crystal & method & remark & rigid work of separation [J/m²] \\
\hline
RhBe on amorphous ZrO2 & ML-r2SCAN & a learned potential made the glass & 2.74 \\
crystalline W3Nb on top of amorphous HfO2 & ML-r2SCAN & a learned potential made the glass & 3.09 \\
Pd3Lu on top of amorphous ZrO2 & ML-r2SCAN & a learned potential made the glass & 2.20 \\
crystalline Co on top of amorphous HfO2 & ML-r2SCAN & a learned potential made the glass & 1.74 \\
AuTc on amorphous ZrO2 & ML-r2SCAN & a learned potential made the glass & 0.81 \\
Pb3Mo on top of amorphous ZrO2 & ML-r2SCAN & a learned potential made the glass & 0.33 \\
Pt3Mn on top of amorphous ZrO2 & ML-r2SCAN & a learned potential made the glass & 1.70 \\
Pt3V on amorphous HfO2 & ML-r2SCAN & a learned potential made the glass & 2.11 \\